Machine-learning estimates, not calculations

ML-estimated r2SCAN+rVV10 gives Fe(110) on LaAlO3(10−14) (rhombohedral perovskite structure) (remark: this method failed a lab check: a work of adhesion's change between two substrates) a W_sep of 1.5 J/m². ML-estimated r2SCAN+rVV10 predicts that P6/mmm ThNi2(10-11) on P-3m1 MgI2(0001) (remark: this method failed a lab check: work of separation) has a W_sep of 0.33 J/m². ML-estimated r2SCAN+rVV10 gives a film of cubic Co₂MnGe (110) on monoclinic Pt₃Si (101̄) a W_sep of 3.44 J/m². ML-estimated r2SCAN+rVV10 gives Pa-3 RuS2(100) on Pnma CaTiO3(010) a W_sep of 0.85 J/m².